Machine-learning estimates for known or invented materials

According to ML-r²SCAN, ScNiSiN (#129) has a sound velocity v_T (shear mode) of 4.19 km/s.
At the ML-PBE0, of the electrons alone, at long wavelengths level, Ba4ZrTi2Sn3O16 (P-6m2) shows a real part of the refractive index of 2.04.